Task: estimate the ML-r2SCAN+rVV10 result for PdGaTe<sub>3</sub> (P4/m, no. 83).
Answer: bulk modulus 32.7 GPa